Cu(111)/brookite-type TiO$_{2}$(001) interface
functional: ML-r2SCAN+rVV10 with HSE06 band edges
electron barrier: 0.55 eV

La(001)/RuO$_{2}$(100) interface
functional: ML-r2SCAN+rVV10
remark: this method failed a lab check
work of separation: 5.06 J/m²

CoIn on amorphous SiO2
functional: ML-r2SCAN
remark: a learned potential made the glass
unrelaxed work of separation: 0.04 J/m²

SiTiAlON glass (13.8 at.% Si, 13.4 at.% Ti, 13.4 at.% Al, 29.7 at.% O and 29.7 at.% N)
functional: ML-r2SCAN with HSE06's shift
remark: a learned potential made the glass; this method failed a lab check
predicted Tauc gap: 3.42 eV

orthorhombic Ba$_{2}$ZnHfS$_{5}$ (Cmc2$_{1}$, no. 36)
functional: ML-r2SCAN+rVV10
predicted band gap: 1.30 eV

monoclinic Mg$_{5}$ZnGe$_{6}$O$_{18}$ (P2/m, no. 10)
functional: ML-r2SCAN
bulk modulus: 149 GPa

Rh(111)/Ti-ended CaTiO$_{3}$(010) interface
functional: ML-r2SCAN+rVV10
remark: this method failed a lab check
work of separation: 1.66 J/m²

hexagonal ScCoSi$_{2}$ (P6$_{3}$/mmc, no. 194)
functional: ML-r2SCAN
mean linear thermal expansion at 300 K: 9.0 ppm/K

hexagonal beta-copper thiocyanate, S-site Ge (Ge$_\text{S}$)
functional: an ML model of the study of a defect (r2SCAN, against HSE06's band edges)
remark: further charges may be stable
defect's formation energy in mid-gap, under the growth that favours it: 3.14 eV

orthorhombic FeRu$_{3}$ (100) (Pmma, no. 51)
functional: ML-r2SCAN
work function: 4.85 eV

rhombohedral UZrCu$_{2}$ (R$\bar{3}$m, no. 166)
functional: ML-r2SCAN
bulk modulus: 106 GPa

cubic KSrAsS$_{3}$ (F$\bar{4}$3m, no. 216), at 300 kelvin
functional: ML-r2SCAN+rVV10
isotopically pure lattice thermal conductivity: 0.76 W/(m K)